Neural-network predictions for known or invented materials (not calculations).

At the ML-r2SCAN+rVV10 level, the CsNaO (105) surface (#139) (from the bulk band edges) shows a valence band maximum below the vacuum level of 2.05 eV.
At the ML-DFT (r2SCAN) level, the Sr$_{2}$CuGaO$_{3}$Te (101) surface (#129) (from the bulk band edges) shows a valence band maximum below the vacuum level of 3.31 eV.
At the ML-DFT (r2SCAN) level, the Fe$_{2}$Ag$_{2}$Se$_{3}$SO$_{16}$ (01$\bar{1}$5) surface (#160) (from the bulk band edges) shows a valence band maximum below the vacuum level of 7.24 eV.
At the ML-DFT (r2SCAN) level, the (01-11) surface of Ca10(AsO4)6W (P-3) (from the bulk band edges) shows a valence band maximum below the vacuum level of 4.24 eV.
According to ML-hybrid DFT (HSE06), the barium disilicate (100) surface (#15) (from the bulk band edges) has a valence band maximum below the vacuum level of 7.04 eV.
At the ML-DFT (r2SCAN) level, the (111) surface of AlCl3 (Pm-3m) (from the bulk band edges) shows a valence band maximum below the vacuum level of 8.69 eV.
At the ML-hybrid DFT (HSE06) level, the (100) surface of GeO2 (P21/c) (from the bulk band edges) shows a valence band maximum below the vacuum level of 9.55 eV.
According to ML-r2SCAN+rVV10, the Pb$_{2}$Ti$_{3}$O$_{8}$ (31$\bar{1}$) surface (#12) (from the bulk band edges) has a valence band maximum below the vacuum level of 5.68 eV.
According to ML-hybrid DFT (HSE06), the BaB$_{2}$S$_{4}$ (010) surface (#9) (from the bulk band edges) has a valence band maximum below the vacuum level of 6.38 eV.
According to ML-hybrid DFT (HSE06), the RbInGe$_{2}$O$_{6}$ (11$\bar{1}$) surface (#15) (from the bulk band edges) has a valence band maximum below the vacuum level of 7.70 eV.
At the ML-DFT (r2SCAN) level, the CZGeS (110) surface (#31) (from the bulk band edges) shows a valence band maximum below the vacuum level of 4.89 eV.
According to ML-DFT (r2SCAN), the In$_{3}$Fe$_{5}$O$_{12}$ (110) surface (#230) (from the bulk band edges) has a valence band maximum below the vacuum level of 6.44 eV.